# Machine-learning estimates for possibly hypothetical materials (not simulated directly)

We ran ML-DFT (r2SCAN) on Cu2MgHfSe2S2 (space group Fmm2, #42) and found that its high-frequency dielectric constant is 6.82.
When Cs2V2Cu2Ni3O10 (space group P3) is calculated with ML-hybrid DFT (HSE06), the high-frequency dielectric constant is 3.64.